# ML estimates for materials that may not exist (not simulated directly)

CsMgGaBr<sub>6</sub> (Imma)
functional: ML-r2SCAN shifted to the HSE06 gap
estimated onset energy in excess of the band gap E<sub>g</sub>: 0.197 eV

C10H6AgNO2 (P-1)
functional: ML-r2SCAN+rVV10
stiffness matrix element C<sub>13</sub>: 17 GPa